Estimates, from a fitted model

For each compound: ML-estimated enthalpy of formation ΔH_f [eV/atom]; ML-estimated highest phonon frequency [THz]; ML-estimated bulk modulus B [GPa]; ML-estimated thermal conductivity [W/(m K)]; ML-estimated atomic volume Ω [Å³]
Ce$_{2}$Dy | -0.06, 4.78, 25.1, 8.0, 33.3
GaLiH$_{4}$ | -0.14, 57.0, 10.0, 3.40, 11.98
FeGaF6 | -2.8, 19.5, 29.5, 4.96, 12.21
Rb3Al6ClO10 | -3.1, 28.0, 71, 2.53, 16.43
AgYF$_{4}$ | -3.3, 13.0, 87, 1.60, 13.87
Ni$_{0.99}$Fe$_{0.01}$O | -1.3, 12.7, 190, 23.8, 9.08
Mg$_{3}$As$_{2}$O$_{8}$ | -2.4, 28.5, 82, 4.83, 12.19
TlAg3O2 | -0.32, 14.1, 40.2, 0.92, 17.80
Pt$_{2}$Ce | -1.1, 6.22, 159, 9.7, 19.33
Co$_{3}$Bi | 0.15, 7.00, 124, 13.0, 14.10
SBr$_{4}$ | -0.13, 12.4, 8.6, 0.98, 32.7
SbF5 | -2.3, 22.3, 14.2, 2.57, 15.06
Ni$_{6}$Sn$_{2}$Dy$_{3}$ | -0.57, 7.29, 110, 13.2, 16.83
Ag$_{3}$TlS$_{3}$ (#161) | -0.17, 9.87, 33.6, 0.286, 22.0
Si$_{2}$H$_{2}$N$_{4}$O$_{5}$ | -1.1, 83.6, 21.4, 4.12, 12.13
CaNaN | -0.53, 13.0, 66, 4.65, 16.92
Os$_{2}$Er | -0.31, 7.81, 233, 10.6, 17.55
HfSbNi$_{2}$ | -0.63, 6.29, 155, 11.0, 15.26
Ag$_{2}$TeO$_{4}$ | -0.75, 21.9, 80, 1.51, 14.01
Ba2NbH3N4 | -0.9, 70.0, 53, 2.14, 14.78
K12Re2SnN2O12 | -1.6, 29.1, 34.3, 1.16, 19.01
AlOF | -3.7, 23.6, 156, 25.0, 9.65
Nd$_{3}$NaBr$_{10}$ | -2.2, 5.85, 26.1, 0.435, 30.0
Bi$_{5}$Br$_{0.8}$Cl$_{0.2}$O$_{10}$ | -0.9, 22.7, 57, 0.89, 16.75